According to ML-HSE06, Mn8O13F3 (Pm, monoclinic) has a predicted VBM–CBM gap of 0.5 eV.
According to ML-r2SCAN, BaTi4As6O24 (R-3, rhombohedral) has a low-frequency dielectric constant of 17.